K5Pu3O12 (space group P-62m) by ML-hybrid DFT (HSE06) → electron effective mass m* 3.3 m0
CaBaSe2 (space group R-3m) by ML-r2SCAN+rVV10 → electron effective mass m* 0.42 m0
ZnAg2C2O5 (space group C2/c) by ML-DFT (r2SCAN) → electron effective mass m* 0.89 m0
SrGeP2 (space group I-42d) by ML-DFT (r2SCAN) → electron effective mass m* 0.54 m0
C13H15ClN4O3 (space group P1) by ML-r2SCAN+rVV10 → electron effective mass m* 7.8 m0
RhCoScYO6 (space group C222) by ML-r2SCAN+U → electron effective mass m* 4.5 m0
IrEr6Rb7S14 (space group R-3) by ML-DFT (r2SCAN) → electron effective mass m* 1.41 m0
Gd2O2Se (space group P-3m1) by ML-DFT (r2SCAN) → electron effective mass m* 0.85 m0
C24H20Cl2N4 (space group C2/c) by ML-r2SCAN+rVV10 → electron effective mass m* 5.4 m0
NiDyO5Sb (space group Pnma) by ML-DFT (r2SCAN) → electron effective mass m* 0.43 m0
PbInMn3Cl9 (space group P2/m) by ML-r2SCAN+U+rVV10 → electron effective mass m* 1.88 m0
Ti2LaRbO6 (space group Pm-3m) by ML-r2SCAN+rVV10 → electron effective mass m* 0.73 m0
C13H7F4N (space group P21) by ML-r2SCAN+rVV10 → electron effective mass m* 5.7 m0
Ga2ZnMnS5 (space group P21212) by ML-DFT (r2SCAN) → electron effective mass m* 0.43 m0
Li2SnO6H6 (space group P21/c) by ML-DFT (r2SCAN) → electron effective mass m* 0.51 m0
KLa(CO3)2 (space group Cmc21) by ML-DFT (r2SCAN) → electron effective mass m* 8.2 m0